Properties predicted by machine learning for materials that may not exist (not simulated directly)

## La3Y3Ta2O14 (No. 63)
ML-r2SCAN results
effective mass of a hole (m*_h): 2.5 m_0

## MnCd3Ni3Ag2As6P4 (No. 123)
ML-HSE06 results
estimated band gap E_g: 0.0 eV

## Bi2FeO5 (No. 88)
ML-r2SCAN+U results
K_0: 115 GPa

## Na2RhAlO4 (I-4)
ML-HSE06 results
estimated band gap E_g: 2.6 eV

## V2O5 (No. 59), point defect Li_i, growth conditions most conducive to defect formation
ML-r2SCAN+rVV10 with HSE06 band edges results
remark: further charges may be stable
formation energy (E_F = E_g/2): -0.5 eV

## RaZnP2O7 (No. 2)
ML-r2SCAN+U results
modulus of rigidity: 30 GPa

## MoSi2 (101) (molybdenum disilicide type)–TiAl (101) interface
ML-r2SCAN+rVV10 results
remark: this method failed a lab check
work of interfacial separation per unit area: 3.7 J/m²

## amorphous Si90Zr10 oxynitride with 11% N
ML-r2SCAN+rVV10 results
remark: a learned potential made the glass
E-modulus: 83 GPa